Estimates for ideal, clean interfaces

Formula  Theory  Work of separation [J/m²]
MgAg(110) [Pm-3m]/nickel disilicide (110) [Fm-3m] stack  ML-r2SCAN+rVV10  1.87